Machine-learning estimates, not calculations

{"formula": "cubic YNi2(100)/tetragonal MnGa(001) junction", "xc": "ML-r2SCAN+rVV10", "work of separation [J/m²]": 3.36}
{"formula": "monoclinic LaTaO4(100)/orthorhombic NaMgF3(001) junction", "xc": "ML-r2SCAN+rVV10", "work of separation [J/m²]": 0.9}
{"formula": "cubic Nb3Sn(100)/cubic MnS(100) junction", "xc": "ML-r2SCAN+rVV10", "remark": "this method failed a lab check: work of separation", "work of separation [J/m²]": 1.97}
{"formula": "tetragonal CuGaS2(110)/SnSe(100) (Pnma) junction", "xc": "ML-r2SCAN+rVV10", "work of separation [J/m²]": 0.34}
{"formula": "SiC(111)B (F-43m)/trigonal HfS2(0001) junction", "xc": "ML-r2SCAN+rVV10", "work of separation [J/m²]": 0.62}
{"formula": "hexagonal WC(11-20)/tetragonal Nb3Si(110) junction", "xc": "ML-r2SCAN+rVV10", "work of separation [J/m²]": 5.56}
{"formula": "Al(111) deposited on TiO2-terminated SrTiO3(001) (cubic perovskite type)", "xc": "ML-r2SCAN+rVV10", "remark": "this method failed a lab check: a work of adhesion's change between two substrates", "work of separation [J/m²]": 1.37}
{"formula": "tetragonal Co2B(101)/orthorhombic Cu2MgSiS4(010) junction", "xc": "ML-r2SCAN+rVV10", "remark": "this method failed a lab check: work of separation", "work of separation [J/m²]": 1.32}
{"formula": "tetragonal TiGa3(101)/trigonal SrMg2N2(0001) junction", "xc": "ML-r2SCAN+rVV10", "remark": "this method failed a lab check: work of separation", "work of separation [J/m²]": 1.24}
{"formula": "Zn(0001) on TiO2(001) (anatase structure)", "xc": "ML-r2SCAN+rVV10", "remark": "this method failed a lab check: a work of adhesion's change between two substrates", "work of separation [J/m²]": 0.59}
{"formula": "cubic GdSb(100)/hexagonal Hf2S(10-10) junction", "xc": "ML-r2SCAN+rVV10", "work of separation [J/m²]": 2.05}
{"formula": "cubic Ti3InN(111)/rhombohedral RbDyO2(0001) junction", "xc": "ML-r2SCAN+rVV10", "remark": "this method failed a lab check: work of separation", "work of separation [J/m²]": 0.48}
{"formula": "cubic BaSe(100)/tetragonal MgSb2O6(001) junction", "xc": "ML-r2SCAN+rVV10", "work of separation [J/m²]": 1.82}
{"formula": "R-3m Pt3Te4(0001) on I222 Ag2BaSnSe4(010)", "xc": "ML-r2SCAN+rVV10", "remark": "this method failed a lab check: work of separation", "work of separation [J/m²]": 0.32}
{"formula": "rhombohedral RbTbSe2(0001)/tetragonal AuI(001) junction", "xc": "ML-r2SCAN+rVV10", "work of separation [J/m²]": 0.25}
{"formula": "TaN(11-20) (P-6m2)/tetragonal TiGa3(112) junction", "xc": "ML-r2SCAN+rVV10", "work of separation [J/m²]": 3.28}
{"formula": "monoclinic Pt3Si(10-1)/tetragonal Sr2TiO4(001) junction", "xc": "ML-r2SCAN+rVV10", "remark": "this method failed a lab check: work of separation", "work of separation [J/m²]": 1.78}
{"formula": "trigonal PdTe2(0001)/hexagonal WS2(0001) junction", "xc": "ML-r2SCAN+rVV10", "remark": "this method failed a lab check: work of separation", "work of separation [J/m²]": 0.28}
{"formula": "cubic MgCu2(100)/tetragonal Ta2Si(101) junction", "xc": "ML-r2SCAN+rVV10", "work of separation [J/m²]": 3.19}
{"formula": "hexagonal Nb3Se4(10-10)/orthorhombic Nb2B3(010) junction", "xc": "ML-r2SCAN+rVV10", "work of separation [J/m²]": 2.32}
{"formula": "cubic LaPt2(100)/orthorhombic CaZrO3(010) junction", "xc": "ML-r2SCAN+rVV10", "remark": "this method failed a lab check: work of separation", "work of separation [J/m²]": 2.22}
{"formula": "orthorhombic Ta5B6(010)/tetragonal HgCdTe2(001) [zincblende (100)] junction", "xc": "ML-r2SCAN+rVV10", "remark": "this method failed a lab check: work of separation", "work of separation [J/m²]": 1.45}
{"formula": "Fm-3m CaO(100) on Fm-3m SrTe(100)", "xc": "ML-r2SCAN+rVV10", "work of separation [J/m²]": 0.57}
{"formula": "Mg(0001) deposited on V-terminated V2AlC(0001) (211 MAX type)", "xc": "ML-r2SCAN+rVV10", "remark": "this method has passed no lab check, and failed one on pairs that react", "work of separation [J/m²]": 2.74}
{"formula": "Al(001) deposited on TiO2(100) (rutile structure)", "xc": "ML-r2SCAN+rVV10", "remark": "this method failed a lab check: a work of adhesion's change between two substrates", "work of separation [J/m²]": 1.19}
{"formula": "P63/mmc Be(0001) on Pnma Sn2S3(001)", "xc": "ML-r2SCAN+rVV10", "remark": "this method failed a lab check: work of separation", "work of separation [J/m²]": 0.55}
{"formula": "I41/amd Sn(110) on Pm-3m SrMg(100)", "xc": "ML-r2SCAN+rVV10", "work of separation [J/m²]": 1.84}
{"formula": "cubic PrCd(110)/cubic ZnSe(110) junction", "xc": "ML-r2SCAN+rVV10", "remark": "this method failed a lab check: work of separation", "work of separation [J/m²]": 1.69}
{"formula": "cubic Rb2Te(110)/tetragonal HfO2(001) junction", "xc": "ML-r2SCAN+rVV10", "work of separation [J/m²]": 0.51}
{"formula": "tetragonal TaNi2(110)/tetragonal Ca4P2O(001) junction", "xc": "ML-r2SCAN+rVV10", "remark": "this method failed a lab check: work of separation", "work of separation [J/m²]": 1.69}
{"formula": "cubic TmTl(111)/cubic CdTe(111)B junction", "xc": "ML-r2SCAN+rVV10", "remark": "this method failed a lab check: work of separation", "work of separation [J/m²]": 1.63}
{"formula": "orthorhombic Ta3S2(010)/cubic Ni(111) junction", "xc": "ML-r2SCAN+rVV10", "work of separation [J/m²]": 1.55}